Machine-learning estimates, not calculations

## LaRhO₃ (110) with a Sr (0001) overlayer
ML-r²SCAN+rVV10 results
remark: this method failed a lab check: work of separation
work of separation per unit area: 3.11 J/m²